Estimates, from a fitted model

For each compound: ML-estimated highest zone-centre phonon frequency [THz]; ML-estimated formation enthalpy [eV/atom]; ML-estimated incompressibility [GPa]; ML-estimated thermal expansion coefficient α [10⁻⁶/K]
Sc3C7: 53.4 -0.23 120 9.4
Mg1.88Fe0.12GeO4: 24.1 -2.62 140 8.2
CaGd2Y2S7: 10.5 -2.36 75 11.9
Li2Ba(WO4)2: 27.9 -2.57 58 16.3
Mg3S2: 10.8 -1.26 60 15.0
Cs4CdAs2: 7.42 -0.52 14 30.7
Cs2GeP2 (Ibam, No. 72): 12.5 -0.52 18 24.6
Sb2W: 6.99 0.06 130 9.0